Surrogate-model predictions

diamond cubic Si [Fd-3m], Ti_Si-Si_i pair; ML-HSE06 (remark: shallow levels aren't counted); (+2/0) level measured from the valence band maximum 0.71 eV
polar orthorhombic HfO2, Zr_Hf-Ni_i pair; surrogate HSE06 (remark: shallow levels aren't counted); thermodynamic +1/0 level above the valence band 3.22 eV
zinc-blende InP, interstitial Ni atom as a nearest neighbour of a single Se atom replacing P; ML-predicted HSE06; defect-pair binding energy for Se_P(+1) + Ni_i(0) → Se_P–Ni_i(+1) 0.01 eV
2H-WS2 [P63/mmc], nearest-neighbour pair of a single Ta atom replacing W and an interstitial S atom; ML-HSE06; binding energy (attraction positive) for Ta_W(-1) + S_i(0) + h⁺ → Ta_W–S_i(0) 0.57 eV